# Predictions of a model fitted to DFT for real and hypothetical materials (not first-principles results)

P6/mmm YSi2(10-10) on Pnnm MgCl2(010), fit 2 by ML-r²SCAN+rVV10 with HSE06 band edges (remark: this method failed a lab check) → Schottky barrier to the conduction band 2.84 eV
Tl<sub>6</sub>SbAsS<sub>6</sub> (P2<sub>1</sub>/m, No. 11) by ML-r²SCAN+rVV10 → isotopically pure average lattice thermal conductivity at 300 K (r2SCAN, BTE) 0.35 W m⁻¹ K⁻¹
In<sub>0.0625</sub>Al<sub>0.625</sub>Ga<sub>0.3125</sub>As<sub>0.8125</sub>P<sub>0.1875</sub>–Ga<sub>0.1875</sub>In<sub>0.8125</sub>P heterointerface on In<sub>0.375</sub>Al<sub>0.625</sub>As(001) by ML-HSE06 + spin-orbit coupling (remark: this method failed a lab check) → E<sub>v</sub>(In<sub>0.0625</sub>Al<sub>0.625</sub>Ga<sub>0.3125</sub>As<sub>0.8125</sub>P<sub>0.1875</sub>) - E<sub>v</sub>(In<sub>0.8125</sub>Ga<sub>0.1875</sub>P) 0.16 eV
Dy<sub>3</sub>GaS<sub>6</sub> (Pnnm, No. 58), (010) facet, from the bulk band edges by ML-r²SCAN (remark: 4f levels left out) → ionization energy 6.28 eV
Pt6CoCu (Pm-3) by ML-r²SCAN → modulus of rigidity 83 GPa
Ba<sub>2</sub>MgWO<sub>6</sub> (110) (Fm-3m) with an Al (100) (Fm-3m) overlayer by ML-r²SCAN+rVV10 with HSE06 band edges (remark: this method failed a lab check) → Schottky barrier to the conduction band 0.21 eV
barium bismuthate (C2/m, No. 12), H interstitial defect, at the allowed chemical potentials that minimize its formation energy by ML-r²SCAN with HSE06 band edges (remark: further charges may be stable) → E<sub>form</sub> (E<sub>F</sub> at midgap) 0.66 eV
CaMg<sub>14</sub>FeO<sub>16</sub> (Pmmm, No. 47) by ML-r²SCAN+U (remark: without LO-TO splitting) → top zone-centre optical mode 660 cm⁻¹
sodium perrhenate (Cmc2<sub>1</sub>, No. 36) by ML-PBE0 → high-frequency relative permittivity 2.70
IrZn<sub>12</sub>Pt<sub>12</sub>Cu<sub>7</sub> (P4/mmm, No. 123), (111) facet by an ML model of the study of adsorption in HSE06 (starting from r²SCAN's structures) → HSE06 ΔE<sub>ads</sub>(O) 0.59 eV
Y<sub>3</sub>Ge<sub>15</sub>SbSe<sub>12</sub>S<sub>9</sub> (P-1, No. 2) by ML-r²SCAN → high-frequency dielectric constant ε<sub>∞</sub> (r2SCAN) 11.1
amorphous Zr30Si23Nb35Ta12 by ML-r²SCAN (remark: a learned potential made the glass) → ρ 7.78 g/cm3